Q: What does ML-r2SCAN give for orthorhombic BaZn2Ga6Cu2 (Pmmn, orthorhombic)?
A: The C11 is 115 GPa.